Sc₅La₁₁O₂₄ in P1 | ML-r2SCAN meta-GGA | maximum polar LO phonon wavenumber: 654 cm^-1
Mn2SeF6 in P21/c | ML-r²SCAN+U shifted to the HSE06 gap | E_onset (direct absorption, α = 1/μm): 4.56 eV
LiNH₂SO₃ in Pca2₁, T/K = 300 | ML-r2SCAN meta-GGA | lattice thermal conductivity at a crystallite size of 100 nm: 1.37 W m⁻¹ K⁻¹
Sr₆PtPd in Amm2 | ML-r2SCAN meta-GGA | sound velocity vT (shear mode): 1.59 km/s
VNi14Hf in P4/mmm | ML-r2SCAN meta-GGA | spin polarization P at the Fermi energy: -78 %
La₃Au₂Co₄ in C2/m | ML-r2SCAN meta-GGA | lowest Drude plasma frequency: 1.50 eV
CuGa in P21/m | ML-r2SCAN meta-GGA | E_coh: 3.42 eV/atom
HgZnN₂ in P4̄m2 | ML-r²SCAN+rVV10 | θD (from mean phonon frequency): 632 K
ScPd₄Zn in Cmmm | ML-r2SCAN meta-GGA | bulk modulus (K): 153 GPa
Cu₃PSe₄(110)/LuN(100) | ML-r²SCAN+rVV10 | shortest film–substrate distance: 1.93 angstrom
Sc₁₂MnTe₇Se₄ in P2/m | ML-r2SCAN meta-GGA | optical reflectivity R at 450 nm: 28.1 %
Ba2CoGe2O7 in C2/c | ML-r²SCAN+U | estimated ∂Eg/∂(ln V): -1.21 eV
NbNi₂Ag in Fm3̄m | ML-r2SCAN meta-GGA | D(EF): 0.70 per eV per atom
In₆SnBi₂ in Amm2 | ML-r²SCAN+rVV10 | E_coh: 2.69 eV/atom
NiPdAuZn in R3m | ML-r2SCAN meta-GGA | product of resistivity and electron mean free path along the most favourable axis: 10.3 ×10⁻¹⁶ Ω m²
BaU₂O₆ in Pbcn | ML-r²SCAN+U shifted to the HSE06 gap | birefringence at 589 nm: 0.091